Machine-learning estimates, not calculations

Task: estimate the ML-r²SCAN+rVV10 result for the B2 ThTe(110)/rhombohedral B6As(10-11) interface (remark: this method failed a lab check: work of separation).
Answer: work per unit area to separate the interface into two free surfaces 2.7 J/m²

Task: estimate the ML-r²SCAN+rVV10 result for the monoclinic TaAs2(10-1)/tetragonal Nb21S8(100) interface.
Answer: work per unit area to separate the interface into two free surfaces 2.5 J/m²

Q: What does ML-r²SCAN+rVV10 give for the face-centered cubic Al(100)/cubic ZrRh3(100) interface?
A: The work per unit area to separate the interface into two free surfaces is 6.2 J/m².

Task: estimate the ML-r²SCAN+rVV10 result for Fm-3m Ca(110) on Pm-3m ScF3(100) (remark: this method failed a lab check: work of separation).
Answer: work per unit area to separate the interface into two free surfaces 1 J/m²

Task: estimate the ML-r²SCAN+rVV10 result for Fm-3m NaBr(100) on P63mc AlN(10-10).
Answer: work per unit area to separate the interface into two free surfaces 0.7 J/m²

Q: What does ML-r²SCAN+rVV10 give for the cubic PtAl(110)/orthorhombic LaYO3(100) interface (remark: this method failed a lab check: work of separation)?
A: The work per unit area to separate the interface into two free surfaces is 1.7 J/m².

Q: What does ML-r²SCAN+rVV10 give for the monoclinic Cu6Sn5(110)/rhombohedral Bi(01-15) interface?
A: The work per unit area to separate the interface into two free surfaces is 0.9 J/m².

Q: What does ML-r²SCAN+rVV10 give for the MAX-phase V2GaC(10-10)/body-centered cubic Mo(110) interface?
A: The work per unit area to separate the interface into two free surfaces is 2.9 J/m².